Machine-learning estimates, not calculations

diamond, complex of B on the C site and substitutional Si on the C sublattice by ML-estimated HSE06 → complex binding energy, B_C(-1) + Si_C(0) + h⁺ → B_C–Si_C(0) 0.29 eV
monoclinic HfO2, nearest-neighbour pair of substitutional Ti on the Hf site and an extra K atom between lattice sites by ML-HSE06 → association energy for Ti_Hf(+1) + K_i(+1) → Ti_Hf–K_i(+2) 0.36 eV
zinc-blende GaAs, F occupying one As site directly beside O occupying one As site by ML-HSE06 → binding energy (positive if they attract) (between neutral defects) 0.98 eV
germanium, complex of B replacing a Ge atom and a Na_i interstitial by surrogate HSE06 → complex binding energy with E_F at mid-gap 0.26 eV
zinc-blende GaP (F-43m), nearest-neighbour configuration of an extra H atom between lattice sites and Be occupying one Ga site by ML-HSE06 → binding energy (positive if they attract) (Be_Ga(-1) + H_i(+1) → Be_Ga–H_i(0)) 1.02 eV
3C-SiC, 1NN complex of substitutional Cl on the C site with one Te atom in place of a host Si atom by ML-estimated HSE06 → binding energy evaluated at the valence band's top -3.1 eV
wurtzite GaN, interstitial Be next to interstitial N by estimated HSE06 → complex binding energy with E_F at mid-gap 1.26 eV
rutile GeO2 (P42/mnm), Br on O's site next to Nb on Ge's site by ML-HSE06 → charge-neutral pair binding energy -0.42 eV
Hf0.5Zr0.5O2 in hafnia's polar orthorhombic form, with Hf and Zr in alternate (001) planes, Mg_Zr-W_Hf pair by ML-estimated HSE06 → binding energy for all-neutral constituents 5.26 eV
periclase (MgO), extra, interstitial beryllium atom next to a F_i interstitial by ML-estimated HSE06 → binding energy with pair and constituents neutral 5.02 eV
β-Si3N4, substitutional Re on the Si site as a nearest neighbour of substitutional Na on the Si site by ML-estimated HSE06 → binding energy (positive if they attract) (Na_Si(-3) + Re_Si(-1) → Na_Si–Re_Si(-4)) -1.09 eV
wurtzite AlN, nearest-neighbor pair of a Sn_Al substitution and B substituting for Al by estimated HSE06 → fixed-charge binding energy (q = +1) 0.21 eV